Values estimated by a neural network for materials that may not exist

compound	symmetry	system	theory	remark	result
a-ZrO$_2$ with a Pt$_3$Y overlayer	-	-	ML-r²SCAN	a learned potential made the glass	unrelaxed work of adhesion 2.55 J m⁻²
triclinic Mo$_2$Ni$_3$Co$_2$SrO$_{12}$	P$\bar{1}$, No. 2	-	ML-r2SCAN+U and HSE06	-	static k value 12.6
Ir(111) on B-ended MgB2(10−14) (aluminium diboride structure)	-	-	ML-r2SCAN+rVV10	this method failed a lab check	work of separation (WoS) 3.58 J m⁻²
trigonal Sn$_2$ZrO$_6$	P$\bar{3}$1m, No. 162	Ni$_{\mathrm{i}}$ defect	an ML model of the study of a defect (r2SCAN, against HSE06's band edges, with one trapped carrier's self-interaction removed)	further charges may be stable	defect formation energy E$_f$ (E$_F$ at midgap, most favorable chemical potentials) 0.04 eV
CoMn2O6	P-31m	-	ML-HSE	without LO-TO splitting	top zone-centre optical mode 657 cm⁻¹
hexagonal Ti	P6$_3$/mmc, No. 194	S as a dilute alloying solute	ML-r²SCAN	-	solution energy relative to the elemental solute -1.33 eV
tetragonal Sn$_2$Cu$_6$Ba	P4/mmm, No. 123	-	ML-HSE	-	estimated E$_{gap}$ 0.00 eV
RuGa on Ge(001)	-	-	ML-r2SCAN with HSE06 band edges	this method failed a lab check	Schottky barrier to the conduction band 0.65 eV
orthorhombic Mn$_2$PbF$_6$	Pmn2$_1$, No. 31	-	ML-r2SCAN+U	-	electron effective mass 0.95 m0
trigonal Ni$_3$As$_5$Pt$_2$Se$_5$	P$\bar{3}$m1, No. 164	-	ML-r²SCAN	-	bulk resistivity at room temperature 52 μΩ·cm
orthorhombic Ag$_2$CaO$_4$	Pbcm, No. 57	-	ML-r²SCAN	-	ΔE$_f$ -1.06 eV per atom
monoclinic In$_3$Sc$_2$YSe$_6$(131) surface	C2/m, No. 12	from the bulk band edges	ML-r2SCAN+rVV10	-	valence band maximum below the vacuum level 3.62 eV
tetragonal BePb$_2$Si$_2$O$_7$	P4$_2$/mnm, No. 136	-	ML-r²SCAN	-	ΔE$_f$ -2.44 eV per atom
rhombohedral CdOHBr	R3m, No. 160	-	ML-r2SCAN+rVV10, without spin-orbit coupling, over all directions	-	electron effective mass 0.28 m0
tetragonal Cu$_3$AcNi$_2$O$_6$	P4/mmm, No. 123	-	ML-r²SCAN	-	electron effective mass 1.61 m0
trigonal SnLi$_2$Cl$_6$	P$\bar{3}$1m, No. 162	-	ML-r2SCAN+rVV10	-	electron effective mass 1.01 m0